Machine-learning estimates for possibly hypothetical materials (not first-principles results).

At the ML-r²SCAN level, BaSc2Rh3 (space group P4/mmm) shows a plasma energy of 4.39 eV.
According to ML-r2SCAN with hybrid band edges, amorphous Sr0.7Ga0.3O1.8 on Si (remark: a learned potential made the glass; this method failed a lab check) has a CBO (Sr0.7Ga0.3O1.8 relative to Si) of 1.00 eV.
At the ML-r2SCAN+rVV10 with HSE06 band edges level, the point defect Al_Si in S3 Si1 Sn1 (space group P21/c) (remark: further charges may be stable) shows an acceptor level (1-/0) above Ev of 0.30 eV.
At the ML-PBEsol level, S4 Sc3 (100) (space group Fd-3m) shows a work function Φ of 3.79 eV.
According to ML-r²SCAN, the (211) surface of MgAl2GeP4 (space group I-42m) has an energy of adsorption of CH3 (r²SCAN meta-GGA) of 0.17 eV.
At the ML-HSE06 on a learned potential's paths level, O vacancy migration in Li2 O4 Sr1 (space group I41/a) (ion charge: -2, path: the easiest) shows a migration barrier of 0.95 eV.
At the ML-r2SCAN with HSE06 band edges level, CuSe2 on GaAs(001) (remark: this method failed a lab check) shows a barrier height ΦBn of 0.79 eV.
At the ML-r²SCAN level, WTiMoB metallic glass (atomic ratio W:Ti:Mo:B = 49:10:7:34) (remark: a learned potential made the glass; the modulus is about 15% above a fully relaxed glass's) shows a Young's modulus E of 280 GPa.